Machine-learning estimates, not calculations

Task: estimate the ML-predicted HSE06 result for a nearest-neighbor pair of a F interstitial and La replacing a Ga atom in wurtzite GaN.
Answer: charge-conserving binding energy for La_Ga(0) + F_i(+1) → La_Ga–F_i(+1) 0.63 eV

Task: estimate the ML-estimated HSE06 result for one Ti atom in place of a host Si atom directly beside an interstitial C atom in 4H-SiC.
Answer: fixed-charge binding energy for Ti_Si(0) + C_i(0) → Ti_Si–C_i(0) 1.17 eV

Task: estimate the ML-r2SCAN result for Fe_int [+3] in Si [Fd-3m] (diamond-cubic).
Answer: migration barrier 0.89 eV

Q: What does ML-estimated r2SCAN give for the interstitial Pd atom, q = +3 in quartz-type GeO2?
A: The migration barrier is 0.65 eV.

Q: What does ML-estimated HSE06 give for F on O's site next to interstitial Ni in bixbyite Sc2O3 (remark: shallow levels aren't counted)?
A: The -1/-2 ionization level above the VBM is 5.65 eV.

Task: estimate the ML-HSE06 result for Ti on the In sublattice and the P_O substitutional defect on neighbouring sites in bixbyite In2O3.
Answer: defect-pair binding energy for P_O(+5) + Ti_In(+1) → P_O–Ti_In(+6) -0.78 eV

Q: What does ML-estimated HSE06 give for one P atom in place of a host Ti atom adjacent to Mg substituting for Ti in rutile TiO2 (remark: shallow levels aren't counted)?
A: The +1/-1 ionization level above the VBM is 0.51 eV.

Task: estimate the surrogate HSE06 result for one C atom in place of a host Al atom with the Mo-on-Al substitution as its nearest neighbour in zinc-blende AlAs.
Answer: fixed-charge binding energy for C_Al(+1) + Mo_Al(+1) → C_Al–Mo_Al(+2) -0.02 eV

Q: What does estimated HSE06 give for In occupying one Al site paired with the Sc-on-Al substitution at nearest-neighbour distance in wurtzite AlN [P63mc]?
A: The binding energy (positive if they attract) (Fermi level at the conduction band's bottom) is -0.04 eV.

Task: estimate the ML-estimated r2SCAN result for W_i, q = 0 in YF3 [Pnma] (orthorhombic).
Answer: migration energy 1.27 eV

Q: What does estimated HSE06 give for the Si_As-Cu_i complex in zinc-blende GaAs [F-43m]?
A: The binding energy (attraction positive) for Si_As(-1) + Cu_i(+1) → Si_As–Cu_i(0) is 0.55 eV.

Q: What does ML-HSE06 give for Re on Ga's site next to a vacancy of Ga in beta-Ga2O3?
A: The binding energy (positive if they attract) (Re_Ga(+2) + v_Ga(+1) → Re_Ga–v_Ga(+3)) is 1.29 eV.